{"formula": "Ba2Sr4Ca3O9", "sg": "P-1", "xc": "ML-r²SCAN+rVV10", "hole mass [m_e]": 2.0}
{"formula": "cubic SmNa₃Sb₂", "sg": "#206", "xc": "ML-r²SCAN and r²SCAN+rVV10", "static dielectric constant": 13}
{"formula": "tetragonal PbAs₂Te₄", "sg": "#81", "xc": "ML-r²SCAN+rVV10", "predicted band gap [eV]": 0.7}
{"formula": "orthorhombic RuCoEr", "sg": "#74", "case": "(011) surface", "xc": "ML-RPBE", "adsorption energy of H by RPBE [eV]": -0.6}
{"formula": "Rb2CdO2", "sg": "I4/mmm", "case": "F on O's site", "xc": "ML-r²SCAN with HSE06 band edges", "remark": "further charges may be stable", "transition level above valence band (0/-1) [eV]": 2.6}
{"formula": "bilayer Mg₂Al₂Te₅", "xc": "ML-r²SCAN+rVV10", "remark": "this method failed a lab check", "work of separation [J/m²]": 0.23}
{"formula": "tetragonal PbSn₂Hf₃O₉", "sg": "#131", "xc": "ML-r²SCAN+rVV10", "mean lattice thermal conductivity with one isotope of each element at 300 K by the Boltzmann equation in r2SCAN [W/(m K)]": 2.6}
{"formula": "In₀.₂₅Ga₀.₇₅As₀.₇₅Sb₀.₂₅–InₓGa₁₋ₓAs (x = 0.375) heterointerface grown on InP(001)", "xc": "ML-HSE06 with spin–orbit coupling", "remark": "this method failed a lab check", "hole barrier from the first layer into the second [eV]": 0.2}